# ML estimates for known or invented materials (not simulated directly)

When Fe3Se3I14F7 (R3m) is calculated with ML-r2SCAN+U, the formation energy is -0.79 eV/atom.